# Output of a DFT surrogate for materials that may not exist (not simulated directly)

compound & symmetry & functional & remark & result \\
\hline
Ba2Au5Ge & Imm2 & ML-r2SCAN & - & wavelength (dip in reflectance) 520 nm \\
Sr3WN4 & Pbca & ML-r2SCAN & - & electron density of states mass 1.52 m_e \\
TiCr2Po4 & C2/m & ML-r2SCAN & probably metallic, and in good metals electrons carry most of the heat & minimum lattice thermal conductivity 0.405 W/(m K) \\
Ba2CdSe3 & Pnma & ML-r²SCAN+rVV10 & - & predicted least direct gap 2.13 eV \\